Machine-learning estimates, not calculations

## theta-Al<sub>2</sub>O<sub>3</sub>, Ga–Re complex (GaAl–ReAl)
ML-HSE06 results
pairing energy (p-type limit, E<sub>F</sub> = E<sub>v</sub>, positive if bound): -0.05 eV

## ordered Hf<sub>0.5</sub>Zr<sub>0.5</sub>O<sub>2</sub> (space group Pc, #7), Ge–Sb complex (GeHf–SbHf), ordered alloy phase
ML-HSE06 results
pairing energy (n-type limit, E<sub>F</sub> = E<sub>c</sub>, positive if bound): 0.05 eV

## beta-Si3N4 (space group P63/m), Si on N's site next to interstitial Mn
ML-HSE06 results
pairing energy ((Si<sub>N</sub>-Mn<sub>i</sub>)<sup>+1</sup> formed from Si<sub>N</sub><sup>+1</sup> + Mn<sub>i</sub><sup>0</sup>, positive if bound): 1.74 eV

## diamond cubic Si (space group Fd-3m), Ga on Si's site next to Se on Si's site
estimated HSE06 results
pairing energy (neutral defects, positive if bound): 1.89 eV

## α-SnO (space group P4/nmm, #129), Zr–Cu complex (Zr<sub>Sn</sub>–Cu<sub>i</sub>)
surrogate HSE06 results
pairing energy (neutral defects, positive if bound): 0.15 eV

## hafnon (HfSiO<sub>4</sub>), Ag–C complex (AgSi–CSi)
estimated HSE06 results
pairing energy ((Ag<sub>Si</sub>-C<sub>Si</sub>)<sup>-2</sup> formed from Ag<sub>Si</sub><sup>-2</sup> + C<sub>Si</sub><sup>0</sup>, positive if bound): 0.92 eV

## InGaZnO<sub>4</sub> (space group P2/m, #10), Ba–Re complex (BaGa–ReIn), ordered alloy phase
ML-HSE06 results
pairing energy ((Ba<sub>Ga</sub>-Re<sub>In</sub>)<sup>+1</sup> formed from Ba<sub>Ga</sub><sup>-1</sup> + Re<sub>In</sub><sup>+2</sup>, positive if bound): 0.71 eV

## 4H-SiC, Ga–Te complex (GaSi–TeC)
surrogate HSE06 results
pairing energy (E<sub>F</sub> = E<sub>v</sub> + E<sub>g</sub>/2, positive if bound): 1.33 eV

## zinc-blende GaAs, H–H complex (H<sub>i</sub>–H<sub>i</sub>)
ML-predicted HSE06 results
pairing energy (neutral defects, positive if bound): 2.78 eV

## h-BN, Cd–Mg complex (CdB–MgB)
estimated HSE06 results
pairing energy (neutral defects, positive if bound): 1.39 eV

## diamond-cubic Ge, N–Mn complex (N<sub>Ge</sub>–Mn<sub>i</sub>)
surrogate HSE06 results
pairing energy (n-type limit, E<sub>F</sub> = E<sub>c</sub>, positive if bound): 1.68 eV

## m-HfO<sub>2</sub>, I–vacancy complex (IO–VHf)
surrogate HSE06 results
pairing energy ((I<sub>O</sub>-V<sub>Hf</sub>)<sup>-1</sup> formed from I<sub>O</sub><sup>+1</sup> + V<sub>Hf</sub><sup>-2</sup>, positive if bound): 5.21 eV

## wurtzite ZnO (space group P63mc), F on O's site next to Ge on Zn's site
ML-HSE06 results
pairing energy ((F<sub>O</sub>-Ge<sub>Zn</sub>)<sup>+1</sup> formed from F<sub>O</sub><sup>+1</sup> + Ge<sub>Zn</sub><sup>0</sup>, positive if bound): 0.48 eV

## 2H-MoS2 (space group P63/mmc), La on Mo's site next to Nb on Mo's site
ML-estimated HSE06 results
pairing energy (neutral defects, positive if bound): 0.56 eV

## cubic Sc<sub>2</sub>O<sub>3</sub> (space group Ia-3, #206), Zn–F complex (Zn<sub>Sc</sub>–F<sub>i</sub>)
ML-HSE06 results
pairing energy ((Zn<sub>Sc</sub>-F<sub>i</sub>)<sup>-1</sup> formed from Zn<sub>Sc</sub><sup>-1</sup> + F<sub>i</sub><sup>0</sup>, positive if bound): 0.48 eV

## zinc-blende CdTe, K–Mg complex (KCd–MgCd)
estimated HSE06 results
pairing energy (p-type limit, E<sub>F</sub> = E<sub>v</sub>, positive if bound): 0.11 eV

## hexagonal La2O3 (space group P-3m1), vacancy of O next to interstitial Cl
ML-predicted HSE06 results
pairing energy ((V<sub>O</sub>-Cl<sub>i</sub>)<sup>0</sup> formed from V<sub>O</sub><sup>+1</sup> + Cl<sub>i</sub><sup>-1</sup>, positive if bound): 0.88 eV

## m-ZrO<sub>2</sub>, Ag–Sc complex (AgZr–ScZr)
ML-HSE06 results
pairing energy ((Ag<sub>Zr</sub>-Sc<sub>Zr</sub>)<sup>-3</sup> formed from Ag<sub>Zr</sub><sup>-2</sup> + Sc<sub>Zr</sub><sup>-1</sup>, positive if bound): -0.15 eV

## cubic Y<sub>2</sub>O<sub>3</sub> (space group Ia-3, #206), Al–Mg complex (AlY–MgY)
estimated HSE06 results
pairing energy (n-type limit, E<sub>F</sub> = E<sub>c</sub>, positive if bound): -0.03 eV

## beta-Ga<sub>2</sub>O<sub>3</sub>, Mo–P complex (MoGa–PO)
ML-estimated HSE06 results
pairing energy (E<sub>F</sub> = E<sub>v</sub> + E<sub>g</sub>/2, positive if bound): 0.53 eV

## hexagonal GaN, Be–Mo complex (BeGa–MoGa)
estimated HSE06 results
pairing energy (p-type limit, E<sub>F</sub> = E<sub>v</sub>, positive if bound): 1 eV

## Si<sub>2</sub>N<sub>2</sub>O (space group Cmc2<sub>1</sub>, #36), Cl–vacancy complex (ClN–VSi)
ML-predicted HSE06 results
pairing energy ((Cl<sub>N</sub>-V<sub>Si</sub>)<sup>0</sup> formed from Cl<sub>N</sub><sup>+2</sup> + V<sub>Si</sub><sup>-2</sup>, positive if bound): 5.66 eV

## wurtzite AlN (space group P6<sub>3</sub>mc, #186), As–Be complex (AsN–BeAl)
ML-predicted HSE06 results
pairing energy (E<sub>F</sub> = E<sub>v</sub> + E<sub>g</sub>/2, positive if bound): 0.61 eV

## tungstenite (WS<sub>2</sub>) (space group P6<sub>3</sub>/mmc, #194), O–P complex (OS–PW)
ML-predicted HSE06 results
pairing energy ((O<sub>S</sub>-P<sub>W</sub>)<sup>-1</sup> formed from O<sub>S</sub><sup>0</sup> + P<sub>W</sub><sup>-1</sup>, positive if bound): 0.14 eV